Estimated by a model fitted to DFT

{"compound": "trigonal CaMg2As2(0001)/rhombohedral ZnTiO3(0001) interface", "method": "surrogate r2SCAN+rVV10", "separation work [J m-2]": 1.48}
{"compound": "cubic ScNi2(100)/cubic CaO(100) interface", "method": "surrogate r2SCAN+rVV10", "remark": "this method failed a lab check: work of separation", "separation work [J m-2]": 1.99}
{"compound": "Fm-3m CdF2(110) on R-3 Y6WO12(01-12)", "method": "surrogate r2SCAN+rVV10", "separation work [J m-2]": 1.73}
{"compound": "cubic Nb(110)/hexagonal BaAg5(10-10) interface", "method": "surrogate r2SCAN+rVV10", "separation work [J m-2]": 2.51}
{"compound": "rhombohedral TlErS2(0001)/monoclinic Y2Si2O7(110) interface", "method": "surrogate r2SCAN+rVV10", "separation work [J m-2]": 0.24}
{"compound": "P63/mmc Hf2S(10-10) on Fm-3m Co(111)", "method": "surrogate r2SCAN+rVV10", "separation work [J m-2]": 2.92}
{"compound": "tetragonal MgF2(100)/monoclinic BaBiO3(111) interface", "method": "surrogate r2SCAN+rVV10", "separation work [J m-2]": 1.16}
{"compound": "monoclinic Ga2O3(100)/hexagonal InGaO3(11-20) interface", "method": "surrogate r2SCAN+rVV10", "separation work [J m-2]": 0.99}
{"compound": "orthorhombic CrB4(101)/orthorhombic SrNbO3(010) interface", "method": "surrogate r2SCAN+rVV10", "separation work [J m-2]": 2.15}
{"compound": "P42/mnm V8N(100) on Fm-3m TaN(100)", "method": "surrogate r2SCAN+rVV10", "separation work [J m-2]": 4.27}
{"compound": "I41md NbP(103) on P2/c InTaO4(110)", "method": "surrogate r2SCAN+rVV10", "remark": "this method failed a lab check: work of separation", "separation work [J m-2]": 1.28}
{"compound": "cubic Cu(111)/hexagonal Zr2InN(0001) interface", "method": "surrogate r2SCAN+rVV10", "separation work [J m-2]": 3.96}